Machine-learning estimates, not calculations

trigonal Ag2F(10-10) with a hexagonal ZrB2(10-11) overlayer
functional: ML-estimated r²SCAN+rVV10
work of separation W_sep: 2.55 J m⁻²

tetragonal TiAl3(112) with a hexagonal Nb3S4(11-20) overlayer
functional: ML-estimated r²SCAN+rVV10
work of separation W_sep: 1.32 J m⁻²